Estimates for ideal, clean interfaces

| compound | theory | remark | work of separation [J/m2] |
|---|---|---|---|
| TaO2(100)/hexagonal CdSe(0001)A junction | ML-r2SCAN+rVV10 | this method failed a lab check: work of separation | 1.03 |
| Fm-3m ErAs(100) on Fm-3m Li2S(110) | ML-r2SCAN+rVV10 | this method failed a lab check: work of separation | 0.63 |
| Ba3TiS5(001)/MgSiAs2(001) junction | ML-r2SCAN+rVV10 | - | 1.21 |
| Ag(111)/Ti3AlC2(0001) junction | ML-r2SCAN+rVV10 | - | 3.27 |
| Cu(111) on ReO3(110) (rhenium trioxide structure) | ML-r2SCAN+rVV10 | this method has passed no lab check, and failed one on pairs that react | 0.88 |
| V(100)/PdTe2(0001) junction | ML-r2SCAN+rVV10 | - | 2.63 |
| CuSe2(010)/Ir3Si(001) junction | ML-r2SCAN+rVV10 | - | 2.43 |
| Cc Cu2SnS3(010) on I-42d CuGaSe2(110) | ML-r2SCAN+rVV10 | - | 1.26 |
| P6/mmm LaGa2(0001) on P-3m1 MgI2(01-11) | ML-r2SCAN+rVV10 | this method failed a lab check: work of separation | 1.01 |
| GaF3(10-14)/B(11-20) junction | ML-r2SCAN+rVV10 | - | 3.23 |
| P21/m HfTe3(001) on C2/m Ni3Sn4(001) | ML-r2SCAN+rVV10 | - | 1.06 |
| Pt2B(0001)/Ge(100) junction | ML-r2SCAN+rVV10 | this method failed a lab check: work of separation | 2.73 |